Machine-learning estimates for real and hypothetical materials (not calculations)

Si$_{3}$C–a-SiO$_{2}$ interface | ML-DFT-r2SCAN (remark: a learned potential made the glass; this method failed a lab check) | EWF: 4.0 eV
Os$_{3}$Bi–a-HfO$_{2}$ interface | ML-DFT-r2SCAN (remark: a learned potential made the glass; this method failed a lab check) | EWF: 4.4 eV
Fe$_{3}$Be–a-Al$_{2}$O$_{3}$ interface | ML-DFT-r2SCAN (remark: a learned potential made the glass; this method failed a lab check) | EWF: 4.2 eV
crystalline Ni$_{3}$Ru–a-ZrO$_{2}$ interface | ML-DFT-r2SCAN (remark: a learned potential made the glass; this method failed a lab check) | EWF: 4.5 eV
largely disordered VMg–a-HfO$_{2}$ interface, interfacial oxygen 2 nm⁻² | ML-DFT-r2SCAN (remark: a learned potential made the glass; this method failed a lab check) | EWF: 3.4 eV
AlLa on amorphous ZrO2 | ML-DFT-r2SCAN (remark: a learned potential made the glass; this method failed a lab check) | EWF: 3.6 eV
crystalline W3MoN4 on amorphous Al2O3 with 2 O/nm² between them | ML-DFT-r2SCAN (remark: a learned potential made the glass; this method failed a lab check) | EWF: 4.9 eV
crystalline HfNbN$_{2}$–a-HfO$_{2}$ interface, interfacial oxygen 4.5 nm⁻² | ML-DFT-r2SCAN (remark: a learned potential made the glass; this method failed a lab check) | EWF: 4.4 eV
crystalline Nb$_{3}$Ta–a-HfO$_{2}$ interface, interfacial oxygen 4.5 nm⁻² | ML-DFT-r2SCAN (remark: a learned potential made the glass; this method failed a lab check) | EWF: 3.9 eV
MoPd on amorphous Al2O3 | ML-DFT-r2SCAN (remark: a learned potential made the glass; this method failed a lab check) | EWF: 4.6 eV
AgFe–a-Al$_{2}$O$_{3}$ interface | ML-DFT-r2SCAN (remark: a learned potential made the glass; this method failed a lab check) | EWF: 4.1 eV
crystalline Zr$_{3}$Pt–a-ZrO$_{2}$ interface | ML-DFT-r2SCAN (remark: a learned potential made the glass; this method failed a lab check) | EWF: 3.6 eV